Surrogate-model predictions (not simulated directly)

Q: What does ML-r²SCAN give for AgMoO<sub>2</sub>(PO<sub>4</sub>) (space group Ibam)?
A: The electron effective mass for density of states calculations is 7.2 m_0.

Task: estimate the ML-r2SCAN with HSE06's shift result for a-Hf–Zr–Ti–O (19.3 at.% Hf, 7.3 at.% Zr, 6.7 at.% Ti and 66.7 at.% O) (remark: a learned potential made the glass; this method failed a lab check).
Answer: n(633 nm) 2.176

Q: What does ML-r²SCAN give for Dy<sub>2</sub>Tl (space group Pmmn)?
A: The elastic modulus c<sub>44</sub> is 30.0 GPa.

Q: What does ML-r2SCAN+rVV10 give for Pu<sub>3</sub>Be<sub>2</sub>Ag<sub>6</sub>Cl<sub>22</sub> (space group Cmcm)?
A: The splitting between the top valence band and the next same-spin band is 0.013 eV.